amorphous (Y2O3)0.329(SiO2)0.601(La2O3)0.07 by ML-r2SCAN (remark: a learned potential made the glass) → formation energy -3.4 eV per atom
amorphous (MgO)0.533(SiO2)0.441(Y2O3)0.026 by ML-r2SCAN (remark: a learned potential made the glass) → formation energy -3.0 eV per atom
amorphous (SiO2)0.475(MgO)0.42(Sc2O3)0.105 by ML-r2SCAN (remark: a learned potential made the glass) → formation energy -3.1 eV per atom
amorphous Si11Sb11S78 (at.%) by ML-r2SCAN+D3 (remark: a learned potential made the glass) → formation energy -0.2 eV per atom
amorphous As7Sb15Te66Se12 (at.%) by ML-r2SCAN+D3 (remark: a learned potential made the glass) → formation energy 0.0 eV per atom
amorphous As22Ge15S63 by ML-r2SCAN+D3 (remark: a learned potential made the glass) → formation energy -0.2 eV per atom
amorphous S74La16Ti10 oxynitride with 20% N by ML-r2SCAN (remark: a learned potential made the glass) → formation energy -2.1 eV per atom
amorphous Si28Sb30Se42 (at.%) by ML-r2SCAN+D3 (remark: a learned potential made the glass) → formation energy -0.1 eV per atom
amorphous (SiO2)0.568(TiO2)0.379(Al2O3)0.053 by ML-r2SCAN (remark: a learned potential made the glass) → formation energy -3.0 eV per atom
amorphous (La2O3)0.493(SiO2)0.507 by ML-r2SCAN (remark: a learned potential made the glass) → formation energy -3.5 eV per atom
amorphous Si0.51Y0.29Ta0.2O1.571N0.256 by ML-r2SCAN (remark: a learned potential made the glass) → formation energy -2.9 eV per atom
amorphous Sr50Al29Si21 oxide by ML-r2SCAN (remark: a learned potential made the glass) → formation energy -3.2 eV per atom
amorphous (GeO2)0.58(TiO2)0.42 by ML-r2SCAN (remark: a learned potential made the glass) → formation energy -2.5 eV per atom
amorphous As54Ti35Ta11 oxide by ML-r2SCAN (remark: a learned potential made the glass) → formation energy -2.4 eV per atom
amorphous Al43Ni31Ta26 oxide by ML-r2SCAN (remark: a learned potential made the glass) → formation energy -2.8 eV per atom
amorphous Se84La16 oxide by ML-r2SCAN (remark: a learned potential made the glass) → formation energy -1.8 eV per atom